All results below come from a machine-learned surrogate that estimates what the named method would give; none is a calculation or measurement. Some random noise has been added.

The vacancy-dopant cluster binding energy (amount by which the neutral cluster lies below all its isolated neutral parts) obtained with ML-estimated HSE for the vacancy-dopant cluster SIn3V in diamond cubic Si is about 7.34 eV.
For the binding energy of the complex for neutral pair from neutral constituents (energy released on pairing) of Ga on Si's site next to Mg on Si's site in zinc-blende SiGe (F-43m, an ordered alloy), ML-estimated HSE yields 0.7 eV.
ML-estimated HSE predicts the overall cluster binding energy (all species neutral, positive when more stable than the fully separated parts) for a single Se2Be2V defect in diamond cubic Si to be about 9.0 eV.
The binding energy (positive if they attract) (between neutral defects) obtained with ML-estimated HSE for magnesium on the silicon site next to hydrogen in an interstitial position in zinc-blende Si0.5Ge0.5 (an ordered alloy) is 2.0 eV.
ML-estimated HSE puts the interstitial-to-cluster binding energy for an interstitial oxygen atom added to a dopant-vacancy complex of composition P4V in Si-I (remark: all defects neutral) at 0.16 eV.
If you need the Eb (energy cost of separating the pair) for neutral pair from neutral constituents for the Bi-N pair (Bi_{Ge}–N_{i}) in zinc-blende GeSi (ordered alloy), ML-estimated HSE gives 0.7 eV.
Next is the complex formed when lithium at an interstitial site joins the dopant-decorated vacancy GaV in diamond-cubic Ge (Fd-3m, No. 227), where ML-estimated HSE puts the sequential binding energy (energy with which the preformed neutral cluster holds one further neutral interstitial) at 1.4 eV.
ML-estimated HSE | Na_i-F_i in zinc-blende SiGe (alloy with ordered site occupancy) | E_bind for neutral defects (positive if bound) | 0.7 eV
In ML-estimated HSE, the pair binding energy (positive means attraction) for neutral defects associated with H on Ge's site next to Se on Ge's site in diamond-cubic Ge (Fd-3m) is 2.0 eV.
